Calculated results with some random noise added

| Formula | Symmetry | Case | Method | Remark | Result |
|---|---|---|---|---|---|
| HZO | Pc | Si_{Hf}-Al_{Zr} pair, an ordered alloy | approximate hybrid DFT (HSE06) | - | transition level above valence band (0/-1) 0.93 eV |
| monoclinic hafnia | - | Zr_{Hf}-Ti_{Hf} pair | approximate hybrid DFT (HSE06) | - | binding energy (positive if they attract) (Ti_Hf(+1) + Zr_Hf(0) → Ti_Hf–Zr_Hf(+1)) -0.11 eV |
| 4H-silicon carbide | P63mc | point defect Cl_{C} | approximate hybrid DFT (HSE06) | - | transition level above valence band (+1/0) 2.39 eV |
| wurtzite AlN | P63mc | Hf on Al's site next to O on N's site | approximate hybrid DFT (HSE06) | - | binding energy (positive if they attract) (Hf_Al(0) + O_N(0) → Hf_Al–O_N(0)) 1.11 eV |
| α-quartz silicon dioxide | P3221 | O_{i}-Sn_{Si} pair | approximate hybrid DFT (HSE06) | - | binding energy (positive if they attract) (Fermi level at the conduction band's bottom) -0.74 eV |
| θ-aluminum oxide | C2/m | N_{O}-Mg_{Al} pair | approximate hybrid DFT (HSE06) | - | binding energy (positive if they attract) (between neutral defects) 0.75 eV |
| silicon | - | Cr_{i}-Ga_{Si} pair | approximate hybrid DFT (HSE06) | - | binding energy (positive if they attract) (Ga_Si(-1) + Cr_i(+1) + h⁺ → Ga_Si–Cr_i(+1)) 0.9 eV |
| monoclinic ZrO2 | P21/c | Ca on Zr's site next to Ta on Zr's site | approximate hybrid DFT (HSE06) | the host may rearrange around Ca_Zr–Ta_Zr(+1); the host may rearrange around Ca_Zr(0) | binding energy (positive if they attract) (Ca_Zr(0) + Ta_Zr(+1) → Ca_Zr–Ta_Zr(+1)) 0.15 eV |
| gallium(III) arsenide | - | In_{Ga}-Cu_{Ga} pair | approximate hybrid DFT (HSE06) | - | binding energy (positive if they attract) (Cu_Ga(0) + In_Ga(0) → Cu_Ga–In_Ga(0)) 0.04 eV |